# ML estimates for materials that may not exist (not simulated directly)

crystal & functional & remark & Young's modulus [GPa] \\
\hline
glassy Mg$_{0.57}$Zn$_{0.3}$In$_{0.13}$O$_{1.06}$ & ML-r²SCAN+rVV10 & a learned potential made the glass & 112 \\
glassy Si$_{0.53}$Bi$_{0.38}$Se$_{0.09}$ & ML-r²SCAN+rVV10 & a learned potential made the glass & 46.4 \\
glassy Zn$_{0.8}$Te$_{0.17}$La$_{0.03}$O$_{1.19}$ & ML-r²SCAN+rVV10 & a learned potential made the glass & 77 \\
glassy Hf$_{0.67}$Si$_{0.23}$Sn$_{0.1}$O$_{x}$ & ML-r²SCAN+rVV10 & a learned potential made the glass & 122 \\
glassy B$_{0.49}$C$_{0.4}$N$_{0.11}$ (mass density 2.304 g cm⁻³) & ML-r²SCAN+rVV10 & a learned potential made the glass & 263 \\
amorphous B48Zn42P10 oxide & ML-r²SCAN+rVV10 & a learned potential made the glass & 62 \\
glassy Ca$_{0.76}$La$_{0.24}$O$_{1.12}$ & ML-r²SCAN+rVV10 & a learned potential made the glass & 69 \\
amorphous H42Fe27B24Si7 at 2.261 g/cm³ & ML-r²SCAN+rVV10 & a learned potential made the glass & 189 \\
amorphous Si51Te49 & ML-r²SCAN+rVV10 & a learned potential made the glass & 29.2 \\
amorphous Ta87La13 oxide & ML-r²SCAN+rVV10 & a learned potential made the glass & 87 \\
amorphous Zn89Al11 oxynitride with 67% N & ML-r²SCAN+rVV10 & a learned potential made the glass & 101 \\
glassy Al$_{0.59}$Si$_{0.32}$P$_{0.09}$O$_{1.75}$ & ML-r²SCAN+rVV10 & a learned potential made the glass & 99 \\
glassy aluminum zirconium oxynitride (Al$_{0.82}$Zr$_{0.18}$O$_{0.252}$N$_{0.892}$) & ML-r²SCAN+rVV10 & a learned potential made the glass & 199 \\
glassy Te$_{0.57}$Se$_{0.43}$ & ML-r²SCAN+rVV10 & a learned potential made the glass & 17.1 \\
glassy aluminum zirconium strontium oxynitride (Al$_{0.77}$Zr$_{0.12}$Sr$_{0.11}$O$_{1.373}$N$_{0.088}$) & ML-r²SCAN+rVV10 & a learned potential made the glass & 131 \\
glassy Se-Sb (25 at.% Sb, balance Se) & ML-r²SCAN+rVV10 & a learned potential made the glass & 17.6 \\
amorphous Si44Ti47B9 & ML-r2SCAN & a learned potential made the glass; the modulus is about 15% above a fully relaxed glass's & 162 \\
amorphous Fe92Hf8 oxide & ML-r²SCAN+rVV10 & a learned potential made the glass & 108 \\
amorphous Hf72Ti28 oxynitride with 50% N & ML-r²SCAN+rVV10 & a learned potential made the glass & 164 \\
glassy Sn$_{0.68}$Al$_{0.18}$Ga$_{0.14}$O$_{1.84}$ & ML-r²SCAN+rVV10 & a learned potential made the glass & 137 \\
glassy P$_{0.67}$Al$_{0.33}$O$_{2.17}$ & ML-r²SCAN+rVV10 & a learned potential made the glass & 60 \\
melt-quenched amorphous Fe$_{0.88}$Hf$_{0.05}$P$_{0.05}$Co$_{0.02}$ & ML-r2SCAN & a learned potential made the glass; the modulus is about 15% above a fully relaxed glass's & 143 \\
glassy Sb$_{0.51}$Ge$_{0.22}$Te$_{0.14}$Sn$_{0.13}$ & ML-r²SCAN+rVV10 & a learned potential made the glass & 37.1 \\
glassy Si$_{0.42}$B$_{0.37}$Hf$_{0.21}$O$_{1.81}$ & ML-r²SCAN+rVV10 & a learned potential made the glass & 57 \\
glassy silicon-carbon-hydrogen (21 at.% Si, 52 at.% C and 27 at.% H, mass density 2.037 g cm⁻³) & ML-r²SCAN+rVV10 & a learned potential made the glass & 127 \\
glassy Al$_{0.4}$Si$_{0.23}$Zr$_{0.19}$B$_{0.18}$O$_{1.71}$ & ML-r²SCAN+rVV10 & a learned potential made the glass & 96 \\
amorphous Cu10Se59Te31 & ML-r²SCAN+rVV10 & a learned potential made the glass & 17.7 \\
glassy Si$_{0.41}$B$_{0.28}$H$_{0.25}$O$_{0.06}$ (mass density 2.206 g cm⁻³) & ML-r²SCAN+rVV10 & a learned potential made the glass & 109 \\
glassy lanthanum boron gallium oxynitride (La$_{0.41}$B$_{0.32}$Ga$_{0.27}$O$_{0.896}$N$_{0.403}$) & ML-r²SCAN+rVV10 & a learned potential made the glass & 76 \\
amorphous Co81B15W4 & ML-r2SCAN & a learned potential made the glass; the modulus is about 15% above a fully relaxed glass's & 175 \\
glassy Se$_{0.46}$Te$_{0.42}$P$_{0.12}$ & ML-r²SCAN+rVV10 & a learned potential made the glass & 16.5 \\
glassy Ta$_{0.55}$Hf$_{0.29}$Nb$_{0.16}$O$_{2.35}$ & ML-r²SCAN+rVV10 & a learned potential made the glass & 98 \\